Surrogate-model predictions for real and hypothetical materials (not first-principles results):

crystal; symmetry; method; remark; maximum zone-center phonon frequency (no LO-TO splitting) [cm-1]
CdGeSe3Si3Te2; P3m1, trigonal; ML-r2SCANh; without LO-TO splitting; 419
Bi2S9Te3; P21/c, monoclinic; ML-r²SCAN; without LO-TO splitting; 368